Estimates from a network trained on simulations for real and hypothetical materials (not first-principles results)

orthorhombic RhNbGe2 (rhodium niobium germanide) in Pmn21 by ML-r2SCAN meta-GGA => plasma frequency 2.78 eV
monoclinic intermetallic Pd2PtMg2 in C2/m by ML-r2SCAN meta-GGA => plasma frequency 5.63 eV
trigonal intermetallic Hf2Zr2Co7Ni7 in P31m by ML-r2SCAN meta-GGA => plasma frequency 2.36 eV
trigonal TiVPbC (titanium vanadium lead carbide) in P-3m1 by ML-r2SCAN meta-GGA => plasma energy in r2SCAN 3.94 eV
orthorhombic Ti4GaBeP (titanium gallium beryllium phosphide) in Cmcm by ML-r2SCAN meta-GGA => plasma frequency 2.22 eV
Mg3Sc9Pd10Rh2 in Cmmm by ML-r2SCAN meta-GGA => plasma frequency 4.53 eV
monoclinic intermetallic Mg2Sc45Al6Ga4 in Pm by ML-r2SCAN meta-GGA => plasma frequency 1.12 eV
tetragonal intermetallic TaRh3Al2 in P4/mmm by ML-r2SCAN meta-GGA => plasma frequency 5.30 eV
ZnAg6Rh6 in P-3m1 by ML-r2SCAN meta-GGA => plasma frequency 5.04 eV
tetragonal AuRuB (gold ruthenium boride) in P4/nmm by ML-r2SCAN+rVV10 => plasma frequency 4.96 eV
monoclinic Ir6NiFe2MgSr9C4 in Cm by ML-r2SCAN meta-GGA => plasma energy in r2SCAN 2.24 eV
rhombohedral RhPd2Ti3ZrMg in R-3m by ML-r2SCAN meta-GGA => plasma frequency 2.77 eV
cubic intermetallic Sc2NiPt in Fm-3m by ML-r2SCAN meta-GGA => plasma frequency 5.91 eV
orthorhombic intermetallic Sr2IrGa in Amm2 by ML-r2SCAN meta-GGA => plasma energy in r2SCAN 3.21 eV
tetragonal intermetallic VCr3MnSn in P42/mnm by ML-r2SCAN meta-GGA => plasma frequency 2.68 eV
cubic intermetallic CrMnCoGa in F-43m by ML-r2SCAN meta-GGA => plasma frequency 3.98 eV